Compound, Symmetry, Case, Theory, Tensile surface stress τ averaged over in-plane directions [N/m]
(110)-oriented Sc2Au2Bi surface, "Cmmm, no. 65", -, ML-r²SCAN+rVV10, 1.30
(001)-oriented CsRbLi4As2 surface, "Pmm2, no. 25", -, ML-r²SCAN+rVV10, 0.25
(100)-oriented LiGaCl4 surface, "P21/c, no. 14", -, ML-DFT-r2SCAN, 0.04
(001)-oriented Ba6Bi3O2 surface, "I4/mmm, no. 139", -, ML-r²SCAN+rVV10, 0.31
BGO (Bi4Ge3O12), -, (110) face, ML-DFT-r2SCAN, -0.04
Lu2O3, P-3m1, (10-11) surface, ML-DFT-r2SCAN, 2.52
(510)-oriented Sn5P2Se7S surface, "C2, no. 5", -, ML-r²SCAN+rVV10, 0.13
(102)-oriented SrFe2As2 surface, "I4/mmm, no. 139", -, ML-DFT-r2SCAN, 0.45
(210)-oriented Pr7UN8 surface, "Fm-3m, no. 225", -, ML-DFT-r2SCAN, 0.95
(102)-oriented Tb2Ga6Cu2Rh11 surface, "Pmmm, no. 47", -, ML-DFT-r2SCAN, 2.12
(001)-oriented RhAu2 surface, "I4/mmm, no. 139", -, ML-DFT-r2SCAN, 1.56
LaSbO4, P21/c, (001) surface, ML-DFT-r2SCAN, 0.68
AlSnSbO6, P42nm, (110) surface, ML-DFT-r2SCAN, 0.70
(110)-oriented MgRh3 surface, "Pm-3m, no. 221", -, ML-DFT-r2SCAN, 1.72
(10-11)-oriented TlSb(AsO4)2 surface, "P-3, no. 147", -, ML-DFT-r2SCAN, 0.32
(001)-oriented TcSbS2F8 surface, "P21/c, no. 14", -, ML-r²SCAN+rVV10, 0.09